Surrogate-model predictions for materials that may not exist.

ML-r2SCAN run on Cr2Pd4InSn (R-3m) finished: Q_LSP (−ε′/ε″) at 633 nm = 0.34
ML-r2SCAN run on Y₆Ga₈Co₇Pd (P1̄) finished: Q_LSP (−ε′/ε″) at 633 nm = 0.04
ML-r2SCAN run on AlTa₂Zr₃ (P4/mmm) finished: Q_LSP (−ε′/ε″) at 633 nm = 0.16
ML-r2SCAN run on Ir₄PtAl₅ (P4/mmm) finished: Q_LSP (−ε′/ε″) at 633 nm = 0.26
ML-r²SCAN+rVV10 run on InSi₂Ag (R3m) finished: Q_LSP (−ε′/ε″) at 633 nm = 0.19
ML-r2SCAN run on CuZn₂Bi (Pmmn) finished: Q_LSP (−ε′/ε″) at 633 nm = 0.48
ML-r2SCAN run on Pt2CuY4 (R-3m) finished: Q_LSP (−ε′/ε″) at 633 nm = 0.67
ML-r2SCAN run on Sr2AlSn2 (Ibam) finished: Q_LSP (−ε′/ε″) at 633 nm = 0.01